Surrogate-model predictions

When Cl migration by the interstitial mechanism in Ge (Fd-3m) (diamond-cubic, charge -1) is calculated with estimated HSE06, the migration barrier is 1.21 eV.